Estimates for ideal, clean interfaces

According to ML-predicted r2SCAN+rVV10, MgO(100) [Fm$\bar{3}$m] covered by Hf$_2$S(0001) [P6$_3$/mmc] (remark: this method failed a lab check: work of separation) has a separation work of 1.32 J m-2.
According to ML-predicted r2SCAN+rVV10, C(100) [Fd$\bar{3}$m] covered by InGaSb$_2$(001) [P$\bar{4}$m2] [zincblende (100)] has a separation work of 2.07 J m-2.
According to ML-predicted r2SCAN+rVV10, RbSmO$_2$(10$\bar{1}$1) [R$\bar{3}$m] covered by InSe(0001) [R3m] has a separation work of 0.27 J m-2.
According to ML-predicted r2SCAN+rVV10, MoO$_2$(100) [P4$_2$/mnm] covered by Nb$_3$Si$_2$(100) [P4/mbm] has a separation work of 2.46 J m-2.
According to ML-predicted r2SCAN+rVV10, La(100) [Fm$\bar{3}$m] covered by TaN(10$\bar{1}$0) [P$\bar{6}$2m] has a separation work of 3.44 J m-2.
At the ML-predicted r2SCAN+rVV10 level, YSb(100) [Fm$\bar{3}$m] covered by Cu(100) [Fm$\bar{3}$m] shows a separation work of 1.84 J m-2.
According to ML-predicted r2SCAN+rVV10, RbTmO$_2$(0001) [R$\bar{3}$m] covered by Hf$_2$S(10$\bar{1}$0) [P6$_3$/mmc] (remark: this method failed a lab check: work of separation) has a separation work of 0.35 J m-2.
According to ML-predicted r2SCAN+rVV10, Ga$_2$O$_3$(01$\bar{1}$2) [R$\bar{3}$c] covered by HfSi$_2$(010) [Cmcm] (remark: this method failed a lab check: work of separation) has a separation work of 2.71 J m-2.
At the ML-predicted r2SCAN+rVV10 level, Sr$_2$PdO$_3$(001) [Immm] covered by Ta$_3$N$_5$(001) [Cmcm] shows a separation work of 1.67 J m-2.
At the ML-predicted r2SCAN+rVV10 level, P4/mcc NbTe4(111) on Pm-3m ScPt(111) shows a separation work of 2.25 J m-2.
According to ML-predicted r2SCAN+rVV10, Pbcn Mo2C(010) on Im-3m Mo(100) has a separation work of 5.13 J m-2.
According to ML-predicted r2SCAN+rVV10, Ti$_3$B$_4$(001) [Immm] covered by IrGe$_4$(10$\bar{1}$0) [P3$_1$21] has a separation work of 2.95 J m-2.
According to ML-predicted r2SCAN+rVV10, Sr$_2$ZnN$_2$(001) [I4/mmm] covered by ScPt(110) [Pm$\bar{3}$m] (remark: this method failed a lab check: work of separation) has a separation work of 1.16 J m-2.
According to ML-predicted r2SCAN+rVV10, K$_2$SO$_4$(100) [Pnma] covered by YPt$_3$(111) [Pm$\bar{3}$m] (remark: this method failed a lab check: work of separation) has a separation work of 0.86 J m-2.
At the ML-predicted r2SCAN+rVV10 level, P63/mmc PtSb(10-10) on P-6m2 WC(10-10) shows a separation work of 1.52 J m-2.
According to ML-predicted r2SCAN+rVV10, Pm-3m Ti3AlN(110) on Cmcm TiSi2(001) has a separation work of 4.11 J m-2.
According to ML-predicted r2SCAN+rVV10, CuGaTe$_2$(110) [I$\bar{4}$2d] covered by Re(0001) [P6$_3$/mmc] (remark: this method failed a lab check: work of separation) has a separation work of 2.15 J m-2.
According to ML-predicted r2SCAN+rVV10, BaSnO$_3$(110) [Pm$\bar{3}$m] covered by YB$_6$(110) [Pm$\bar{3}$m] (remark: this method failed a lab check: work of separation) has a separation work of 2.42 J m-2.
According to ML-predicted r2SCAN+rVV10, I4/mcm Ta2Si(101) on I4/mmm MoSi2(101) has a separation work of 4.14 J m-2.
At the ML-predicted r2SCAN+rVV10 level, Cu(100) [Fm$\bar{3}$m] covered by YGa$_2$(0001) [P6/mmm] shows a separation work of 2.53 J m-2.
At the ML-predicted r2SCAN+rVV10 level, the Cu(111)–LiF(001) interface (remark: this method failed a lab check: a work of adhesion's change between two substrates) shows an ideal work of separation (W$_{sep}$) of 0.36 J m-2.
At the ML-predicted r2SCAN+rVV10 level, SrH$_2$(011) [Pnma] covered by AcOCl(001) [P4/nmm] shows a separation work of 0.37 J m-2.
According to ML-predicted r2SCAN+rVV10, P63/mmc Co(10-10) on P63/mmc Zr(10-10) has a separation work of 4.14 J m-2.
According to ML-predicted r2SCAN+rVV10, Fe(110) [Im$\bar{3}$m] covered by Zr$_3$O(10$\bar{1}$1) [R$\bar{3}$c] has a separation work of 3.37 J m-2.